Surrogate-model predictions

[ML-HSE06] 4H-SiC [P63mc], Ga on the C sublattice immediately neighbouring the Mg-on-Si substitution: binding energy, neutral complex from neutral partners = 2.14 eV
[ML-predicted HSE06] alpha-GaN, Hf on the Ga sublattice paired with the C_Ga substitutional defect at nearest-neighbour distance: binding energy in the neutral charge state = 0.73 eV
[ML-predicted HSE06] Hf0.5Zr0.5O2 in hafnia's polar orthorhombic form, with Hf and Zr in alternate (001) planes, Cu on Hf's site next to Lu on Hf's site: binding energy (positive if they attract) (Cu_Hf(0) + Lu_Hf(-1) → Cu_Hf–Lu_Hf(-1)) = 0.63 eV
[ML-estimated HSE06] fluorite CeO2, one Mg atom in place of a host Ce atom and Mg occupying one Ce site side by side: charge-neutral pair binding energy = 1.27 eV
[ML-estimated HSE06] rutile GeO2, Br in place of one O atom paired with a Cd atom occupying a Ge site: binding energy (attraction positive) for Br_O(+2) + Cd_Ge(+1) → Br_O–Cd_Ge(+3) = 1.2 eV
[ML-HSE06] silicon, interstitial Co atom with S occupying one Si site as its nearest neighbour: charge-conserving binding energy for S_Si(0) + Co_i(+1) → S_Si–Co_i(+1) = 0.9 eV
[ML-HSE06] zircon, ZrSiO4, vacancy on the oxygen site paired with a chromium interstitial: binding energy (positive if they attract) (Fermi level at mid-gap) = 1.21 eV
[ML-predicted HSE] zinc-blende ZnS [F-43m], pair made of Y replacing Zn and an interstitial vanadium atom: pair binding energy (Y_Zn• + vanadiumᵢ•• ⇌ (Y_Zn–vanadiumᵢ)•••, positive if bound) = -0.67 eV
[ML-HSE06] zinc-blende InP [F-43m], extra Cu atom between lattice sites directly beside a single Ge atom replacing In: binding energy of the +2 complex = -0.27 eV
[ML-HSE06] zinc-blende GaP, C_Ga-Mn_i complex: binding energy (attraction positive) for C_Ga(+1) + Mn_i(0) → C_Ga–Mn_i(+1) = 1.06 eV
[surrogate HSE06] zinc-blende AlAs, vacancy on the As site beside Mo at an Al site: Fermi-level-dependent binding energy at the conduction band's bottom = 1.45 eV
[ML-HSE06] wurtzite AlN, Na_i defect and one B atom in place of a host Al atom side by side: binding energy of the complex formed via B_Al(0) + Na_i(+1) → B_Al–Na_i(+1) = 0.46 eV
[ML-estimated HSE06] cubic In2O3, Mg_In-K_i complex: fixed-charge binding energy (q = +1) = 0.34 eV
[estimated HSE06] A-type La2O3, magnesium on the lanthanum site paired with an extra, interstitial manganese atom: complex binding energy with E_F at the conduction band's bottom = 0.37 eV
[ML-estimated HSE06] 2H-MoS2 [P63/mmc], Ge_Mo-H_i pair: complex binding energy, Ge_Mo(-1) + H_i(+1) → Ge_Mo–H_i(0) = 0.89 eV
[estimated HSE06] α-Al2O3, complex of As at an Al site and Li substituting for Al: binding energy, neutral complex from neutral partners = 7.07 eV
[ML-HSE06] monoclinic HfO2 [P21/c], Ba on Hf's site next to interstitial Mn: binding energy of the pair in charge state -2 = 0.38 eV
[estimated HSE06] zinc-blende SiGe [F-43m], Ag on Ge's site next to S on Si's site, an ordered alloy: complex binding energy for total charge -1 = 1.75 eV
[ML-HSE06] sinoite (Si2N2O), nearest-neighbour pair of Ga on the Si sublattice and B occupying one Si site: binding energy with pair and constituents neutral = 0.83 eV
[estimated HSE06] zinc-blende BN, substitutional magnesium on the boron sublattice next to a Fe_i interstitial: energy lowering upon pairing, Mg_B(-1) + Fe_i(+1) → Mg_B–Fe_i(0) = 1.39 eV
[ML-estimated HSE06] CuAu-I ordered InGaAs2, single Mg atom replacing In and the Zn-on-Ga substitution side by side, an ordered alloy: stabilization energy of the pair in Mg_In(-1) + Zn_Ga(-1) + h⁺ → Mg_In–Zn_Ga(-1) = -0.11 eV
[ML-estimated HSE06] beta-Ga2O3, interstitial Ni atom as a nearest neighbour of a single K interstitial: association energy for K_i(+1) + Ni_i(+1) → K_i–Ni_i(+2) = -0.33 eV
[surrogate HSE06] germanium, nearest-neighbour configuration of one Zn atom in place of a host Ge atom and B at a site normally held by Ge: energy gain upon B_Ge(-1) + Zn_Ge(-2) → B_Ge–Zn_Ge(-3) = -0.6 eV
[ML-predicted HSE06] α-quartz SiO2 [P3221], one Sn atom in place of a host Si atom and one K atom in place of a host Si atom side by side: neutral binding energy = 0.83 eV